At the ML model of the study of adsorption in HSE06 (starting from r2SCAN's structures) level, the (010) orthorhombic Zn₃Cu₅ surface [Cmmm, No. 65] shows an O adsorption energy (HSE06) of 0.84 eV. At the ML-r2SCAN level, tetragonal LaPd₉Mg₂ [P4/mmm, No. 123] shows an estimated band gap of 0.00 eV.